Surrogate-model predictions

zinc blende gallium arsenide, complex of an interstitial Fe atom and O replacing As by ML-HSE -> association energy (> 0 is attractive) for O_As⁺¹ + Feᵢ⁰ -> (O_As–Feᵢ)⁺¹ 0.43 eV
3C-SiC (F-43m), B on Si's site next to Cl on C's site by surrogate HSE -> association energy (> 0 is attractive) for B_Si⁻¹ + Cl_C⁺³ -> (B_Si–Cl_C)⁺² 3.07 eV
baddeleyite-type hafnium oxide, complex of an interstitial Cu atom and Be replacing Hf by ML-estimated HSE -> association energy (> 0 is attractive) for Be_Hf⁻² + Cuᵢ⁻¹ -> (Be_Hf–Cuᵢ)⁻³ 0.76 eV
A-type lanthanum oxide, complex of an interstitial Cl atom and Te replacing O by ML-HSE -> association energy (> 0 is attractive) for Te_O⁰ + Clᵢ⁺¹ -> (Te_O–Clᵢ)⁺¹ 0.77 eV
2H-molybdenum disulfide (P6₃/mmc), complex of an interstitial H atom and Ge replacing Mo by estimated HSE -> association energy (> 0 is attractive) for neutral defects 1.55 eV
zinc blende SiGe, complex of an interstitial Na atom and an interstitial Na atom, alloy in an ordered configuration by ML-predicted HSE -> association energy (> 0 is attractive) for Naᵢ⁺¹ + Naᵢ⁺¹ -> (Naᵢ–Naᵢ)⁺² -0.27 eV
diamond cubic silicon (Fd3̄m), complex of vanadium at a substitutional site and Se at a substitutional site by ML-HSE -> association energy (> 0 is attractive) for Fermi level at the valence band maximum 0.38 eV
monoclinic zirconia (P2₁/c), complex of Zn replacing Zr and Sc replacing Zr by ML-HSE -> association energy (> 0 is attractive) for neutral defects 0.92 eV
wurtzite BeO (P63mc), Ca on Be's site next to P on Be's site by ML-predicted HSE -> association energy (> 0 is attractive) for Ca_Be⁰ + P_Be⁻¹ -> (Ca_Be–P_Be)⁻¹ 0.64 eV
wurtzite gallium nitride (P6₃mc), complex of Te replacing N and Si replacing Ga by surrogate HSE -> association energy (> 0 is attractive) for Si_Ga⁺¹ + Te_N⁺¹ -> (Si_Ga–Te_N)⁺² -0.61 eV
wurtzite aluminum nitride (P6₃mc), complex of an interstitial Be atom and As replacing N by estimated HSE -> association energy (> 0 is attractive) for As_N⁰ + Beᵢ⁰ -> (As_N–Beᵢ)⁰ 0.46 eV
alpha-alumina, complex of an O self-interstitial and an Al monovacancy by surrogate HSE -> association energy (> 0 is attractive) for neutral defects 2.57 eV
carbon (C) (Fd3̄m), complex of O at a substitutional site and Ag at a substitutional site by ML-predicted HSE -> association energy (> 0 is attractive) for Ag_C⁰ + O_C⁺¹ -> (Ag_C–O_C)⁺¹ 5.04 eV
zinc blende indium phosphide (F4̄3m), complex of an interstitial C atom and a P antisite on the In site by surrogate HSE -> association energy (> 0 is attractive) for P_In⁰ + Cᵢ⁰ -> (P_In–Cᵢ)⁰ 2.27 eV
zircon-type ZrSiO₄, complex of an interstitial C atom and Be replacing Zr by estimated HSE -> association energy (> 0 is attractive) for Be_Zr⁻² + Cᵢ⁰ -> (Be_Zr–Cᵢ)⁻² 1.57 eV
monoclinic gallium oxide, complex of an O monovacancy and Sr replacing Ga by ML-HSE -> association energy (> 0 is attractive) for neutral defects 2.63 eV
CuAu-I ordered GaInAs₂ (P4̄m2), complex of an interstitial O atom and F replacing As, alloy in an ordered configuration by ML-HSE -> association energy (> 0 is attractive) for F_As⁰ + Oᵢ⁰ -> (F_As–Oᵢ)⁰ 0.9 eV
HZO (HfZrO₄) (Pc), complex of Ti replacing Zr and Ga replacing Hf, alloy in an ordered configuration by ML-HSE -> association energy (> 0 is attractive) for Ga_Hf⁻¹ + Ti_Zr⁻¹ -> (Ga_Hf–Ti_Zr)⁻² -0.03 eV
bixbyite indium oxide, complex of Nb replacing In and Hf replacing In by ML-predicted HSE -> association energy (> 0 is attractive) for neutral defects -0.57 eV
diamond-cubic germanium, complex of Sr at a substitutional site and P at a substitutional site by surrogate HSE -> association energy (> 0 is attractive) for P_Ge⁺¹ + Sr_Ge⁻¹ -> (P_Ge–Sr_Ge)⁰ 1.1 eV
rutile titanium dioxide (P4₂/mnm), complex of F replacing O and Br replacing O by surrogate HSE -> association energy (> 0 is attractive) for Br_O⁺³ + F_O⁺¹ -> (Br_O–F_O)⁺⁴ -0.03 eV
h-BN (P63/mmc), Nb on B's site next to Sr on B's site by ML-HSE -> association energy (> 0 is attractive) for neutral defects 2.62 eV